Estimated by a model fitted to DFT

{"compound": "film of VRh₃(110) on ZrCoBi(110)", "method": "estimated r2SCAN+rVV10", "remark": "this method failed a lab check: work of separation", "ideal work of separation (W_sep) [J m⁻²]": 3.32}
{"compound": "film of Hf₅Te₄(100) on ZrRu(110)", "method": "estimated r2SCAN+rVV10", "ideal work of separation (W_sep) [J m⁻²]": 1.71}
{"compound": "Ga(010)/Sc-ended ScB₂(112̄1)", "method": "estimated r2SCAN+rVV10", "remark": "this method has passed no lab check, and failed one on pairs that react", "separation work [J m⁻²]": 2.48}
{"compound": "R-3m B(11-20) on P63mc BeO(10-10)", "method": "estimated r2SCAN+rVV10", "ideal work of separation (W_sep) [J m⁻²]": 1.4}
{"compound": "film of Ta₂GaC(0001) on CuInS₂(101)", "method": "estimated r2SCAN+rVV10", "remark": "this method failed a lab check: work of separation", "ideal work of separation (W_sep) [J m⁻²]": 3.19}
{"compound": "film of Ru(0001) on Nb₆C₅(021)", "method": "estimated r2SCAN+rVV10", "ideal work of separation (W_sep) [J m⁻²]": 4.13}
{"compound": "P4/mmm NbIr(100) on R-3m RbTmS2(10-11)", "method": "estimated r2SCAN+rVV10", "remark": "this method failed a lab check: work of separation", "ideal work of separation (W_sep) [J m⁻²]": 1.52}
{"compound": "film of ZrTe₂(0001) on CoAl(110)", "method": "estimated r2SCAN+rVV10", "ideal work of separation (W_sep) [J m⁻²]": 1.01}
{"compound": "film of Ge₄As₂Te₇(0001) on SiO₂(001) (P4₁2₁2)", "method": "estimated r2SCAN+rVV10", "ideal work of separation (W_sep) [J m⁻²]": 0.65}
{"compound": "film of Pd₄S(100) on Zr₉S₂(101)", "method": "estimated r2SCAN+rVV10", "ideal work of separation (W_sep) [J m⁻²]": 4.71}
{"compound": "P63/mmc Co(0001) on P6/mmm ZrB2(0001)", "method": "estimated r2SCAN+rVV10", "ideal work of separation (W_sep) [J m⁻²]": 5.11}
{"compound": "Ga(010)/MgTiO₃(101̄4)", "method": "estimated r2SCAN+rVV10", "remark": "this method failed a lab check: a work of adhesion's change between two substrates", "separation work [J m⁻²]": 0.63}
{"compound": "film of MoB(001) on SrP(101̄0)", "method": "estimated r2SCAN+rVV10", "remark": "this method failed a lab check: work of separation", "ideal work of separation (W_sep) [J m⁻²]": 2.16}
{"compound": "film of DyH₂(111) on Ti₆Ge₅(010)", "method": "estimated r2SCAN+rVV10", "ideal work of separation (W_sep) [J m⁻²]": 1.99}
{"compound": "Au(001)/Li₃PO₄(010)", "method": "estimated r2SCAN+rVV10", "remark": "this method failed a lab check: a work of adhesion's change between two substrates", "separation work [J m⁻²]": 0.59}
{"compound": "Pm-3m Sr3SnO(100) on Pm-3m Ni3Si(110)", "method": "estimated r2SCAN+rVV10", "ideal work of separation (W_sep) [J m⁻²]": 2.51}
{"compound": "Fm-3m CsF(110) on Fd-3m CoCr2O4(110)", "method": "estimated r2SCAN+rVV10", "ideal work of separation (W_sep) [J m⁻²]": 0.89}
{"compound": "film of LiZn(110) on SrCuAs(101̄0)", "method": "estimated r2SCAN+rVV10", "remark": "this method failed a lab check: work of separation", "ideal work of separation (W_sep) [J m⁻²]": 1.13}
{"compound": "film of Zr₃AlN(021) on InAs(100)", "method": "estimated r2SCAN+rVV10", "remark": "this method failed a lab check: work of separation", "ideal work of separation (W_sep) [J m⁻²]": 2.54}
{"compound": "film of CrSi₂(101̄0) on RbSmO₂(101̄4)", "method": "estimated r2SCAN+rVV10", "ideal work of separation (W_sep) [J m⁻²]": 1.52}
{"compound": "film of FeSn(202̄1) on Zn(0001)", "method": "estimated r2SCAN+rVV10", "ideal work of separation (W_sep) [J m⁻²]": 1.5}
{"compound": "I4/mcm Zr2Si(001) on I-42d AgInTe2(001)", "method": "estimated r2SCAN+rVV10", "remark": "this method failed a lab check: work of separation", "ideal work of separation (W_sep) [J m⁻²]": 2.5}
{"compound": "P63/m Nb3Se4(10-10) on Fm-3m HoN(100)", "method": "estimated r2SCAN+rVV10", "remark": "this method failed a lab check: work of separation", "ideal work of separation (W_sep) [J m⁻²]": 1.53}
{"compound": "P-3m1 HfS2(0001) on R-3m RbSmSe2(10-14)", "method": "estimated r2SCAN+rVV10", "ideal work of separation (W_sep) [J m⁻²]": 0.35}
{"compound": "RuAl(110)/PtSi(210)", "method": "estimated r2SCAN+rVV10", "remark": "this method has passed no lab check, and failed one on pairs that react", "separation work [J m⁻²]": 3.11}
{"compound": "film of Pd₇Se₄(100) on Nb₅Si₃(100)", "method": "estimated r2SCAN+rVV10", "ideal work of separation (W_sep) [J m⁻²]": 4.15}
{"compound": "Cu(001)/LiCl(001)", "method": "estimated r2SCAN+rVV10", "remark": "this method failed a lab check: a work of adhesion's change between two substrates", "separation work [J m⁻²]": 0.41}
{"compound": "film of BaSnO₃(100) on LiRhO₂(101̄4)", "method": "estimated r2SCAN+rVV10", "ideal work of separation (W_sep) [J m⁻²]": 2.78}
{"compound": "film of cubic CdS(110) on LiAlSi(110)", "method": "estimated r2SCAN+rVV10", "ideal work of separation (W_sep) [J m⁻²]": 1.63}
{"compound": "Imma BaAg2(011) on Pm-3m YPt3(111)", "method": "estimated r2SCAN+rVV10", "ideal work of separation (W_sep) [J m⁻²]": 1.93}
{"compound": "Ba(110)/ReB₂(101̄0)", "method": "estimated r2SCAN+rVV10", "remark": "this method has passed no lab check, and failed one on pairs that react", "separation work [J m⁻²]": 2.5}
{"compound": "film of ThO₂(111) on GaAs(111)B", "method": "estimated r2SCAN+rVV10", "ideal work of separation (W_sep) [J m⁻²]": 0.97}